Estimates for ideal, clean interfaces

rhombohedral InF3 (10-14) deposited on cubic Sc4C3 (100)
functional: ML-predicted r2SCAN+rVV10
ideal work of separation (W_sep): 3.28 J/m^2

Pm-3n Cr3Si(100) on P-3m1 TiSe2(0001)
functional: ML-predicted r2SCAN+rVV10
ideal work of separation (W_sep): 1.85 J/m^2

cubic Mo3Si (100) deposited on tetragonal Ta4N5 (001)
functional: ML-predicted r2SCAN+rVV10
ideal work of separation (W_sep): 3.28 J/m^2

hexagonal TiSe (10-10) deposited on cubic V3Sn (110)
functional: ML-predicted r2SCAN+rVV10
ideal work of separation (W_sep): 3.51 J/m^2

monoclinic As2Te3 (100) deposited on rhombohedral LiRhO2 (0001)
functional: ML-predicted r2SCAN+rVV10
ideal work of separation (W_sep): 0.31 J/m^2

cubic NiAl (110) deposited on trigonal Ti3O (10-11)
functional: ML-predicted r2SCAN+rVV10
ideal work of separation (W_sep): 3.25 J/m^2

tetragonal Zr2Si (211) deposited on cubic MgAu (110)
functional: ML-predicted r2SCAN+rVV10
ideal work of separation (W_sep): 2.45 J/m^2

cubic YPd3 (111) deposited on cuprite Cu2O (111)
functional: ML-predicted r2SCAN+rVV10
remark: this method failed a lab check: work of separation
ideal work of separation (W_sep): 2.76 J/m^2

cubic TiRu (100) deposited on antifluorite K2Te (111)
functional: ML-predicted r2SCAN+rVV10
remark: this method failed a lab check: work of separation
ideal work of separation (W_sep): 1.03 J/m^2

Cmcm TaB(001) on Fm-3m TbAs(100)
functional: ML-predicted r2SCAN+rVV10
ideal work of separation (W_sep): 2.12 J/m^2

monoclinic TiO (201) deposited on orthorhombic InS (010)
functional: ML-predicted r2SCAN+rVV10
remark: this method failed a lab check: work of separation
ideal work of separation (W_sep): 2.4 J/m^2

tetragonal MoSi2 (101) deposited on orthorhombic BaPbO3 (100)
functional: ML-predicted r2SCAN+rVV10
remark: this method failed a lab check: work of separation
ideal work of separation (W_sep): 3.71 J/m^2

hexagonal NbAu2 (10-11) deposited on M'-GdTaO4 (001)
functional: ML-predicted r2SCAN+rVV10
remark: this method failed a lab check: work of separation
ideal work of separation (W_sep): 1.31 J/m^2

film of Al3Sc (111) on Si-ended A15-structured Mo3Si (110)
functional: ML-predicted r2SCAN+rVV10
remark: this method has passed no lab check, and failed one on pairs that react
separation work: 2.74 J/m^2

hexagonal Pd2Ge (10-10) deposited on TiSi2 (111) (Fddd)
functional: ML-predicted r2SCAN+rVV10
ideal work of separation (W_sep): 2.72 J/m^2

film of Au (111) on Sr-ended orthorhombic perovskite-structured SrZrO3 (101)
functional: ML-predicted r2SCAN+rVV10
remark: this method failed a lab check: a work of adhesion's change between two substrates
separation work: 0.85 J/m^2